Estimates for ideal, clean interfaces

Formula  Functional  Remark  Result
SmSI(0001) with a Ni₃Sn₄(201̄) overlayer  ML-r2SCAN+rVV10  this method failed a lab check: work of separation  work of interfacial separation 0.4 J m-2
Pd(111) bonded to TiSi(001)  ML-r2SCAN+rVV10  this method has passed no lab check, and failed one on pairs that react  work of separation (WoS) 4.2 J m-2
GaAs(110) with a CuPN₂(101) overlayer  ML-r2SCAN+rVV10  -  work of interfacial separation 1.2 J m-2
SiC(111)B [F4̄3m] with a CaMg₂N₂(0001) overlayer  ML-r2SCAN+rVV10  -  work of interfacial separation 2.7 J m-2
TiSi(001) with a LaRh₂(100) overlayer  ML-r2SCAN+rVV10  -  work of interfacial separation 3.4 J m-2
ThSe(100) with a Pd₂B(010) overlayer  ML-r2SCAN+rVV10  -  work of interfacial separation 2 J m-2
ScSb(100) with a WN(0001) overlayer  ML-r2SCAN+rVV10  -  work of interfacial separation 3 J m-2
Ni(111) on NaTaO3(001) (orthorhombic perovskite structure)  ML-r2SCAN+rVV10  this method failed a lab check: a work of adhesion's change between two substrates  work of separation (WoS) 1.2 J m-2
KLaO₂(101̄4) with a Tc(101̄0) overlayer  ML-r2SCAN+rVV10  this method failed a lab check: work of separation  work of interfacial separation 1.1 J m-2
Pd(001) bonded to ε-TaN-type TaN(101̄1)  ML-r2SCAN+rVV10  this method has passed no lab check, and failed one on pairs that react  work of separation (WoS) 3.6 J m-2
YGe(111) with a W₂C(010) overlayer  ML-r2SCAN+rVV10  -  work of interfacial separation 3.4 J m-2
GaPO₄(101̄0) with a RbLuS₂(101̄4) overlayer  ML-r2SCAN+rVV10  -  work of interfacial separation 0.8 J m-2
RbI(110) with an OsP₂(010) overlayer  ML-r2SCAN+rVV10  -  work of interfacial separation 0.5 J m-2
CaO(100) with a Pd₄Se(001) overlayer  ML-r2SCAN+rVV10  this method failed a lab check: work of separation  work of interfacial separation 1.3 J m-2
P63/mmc Sr(0001) on I4/mcm RbN3(100)  ML-r2SCAN+rVV10  this method failed a lab check: work of separation  work of interfacial separation 0.6 J m-2
P2/c ScNbO4(110) on Pnma Ba3GeO(010)  ML-r2SCAN+rVV10  -  work of interfacial separation 1.4 J m-2